# Properties predicted by machine learning (not simulated directly)

## SrNdLaSe4 [I4mm], (101) surface
ML-DFT (r2SCAN) results
remark: 4f levels left out
E_vac − E_VBM: 5.46 eV